Estimates, from a fitted model

# ML-estimated fundamental band gap [eV]; ML-estimated Debye temperature θ_D [K]; ML-estimated Young's modulus [gigapascals]
Na2Be3In6PtSe14 | 1.86 204 43.8
La0.7Y0.3TlTe2 | 1.14 154 45.5
SnS0.83Se0.17 | 1.03 217 49.6
Sr2Y2Ta4O15 | 4.32 425 182
CsSnAsS5 | 2.26 185 26.9
MnTiN2 | 1.13 628 289
AgInI4 | 2.79 103 16.6
CoTeI | 1.30 172 41.5
CuSb(PSe3)2 | 1.42 176 32.7
Tb1.2Sm0.8O3 | 4.65 390 173
GaInSe3 | 2.12 203 46.4
tetragonal Lu0.82Dy0.18AsO4 (I41/amd) | 5.65 423 160
PGa0.95B0.05O4 | 6.97 416 69
CsPb2Cl3.56Br1.44 | 4.14 129 21.3
Ag2SiCdSe4 | 2.01 184 41.0
orthorhombic RuBr2.9Cl0.1 (Pmmn) | 0.95 144 24.2